Ba6Si15Ni11SbPd7 (C2/m)
functional: ML-r2SCAN
plasma frequency ωp: 3.1 eV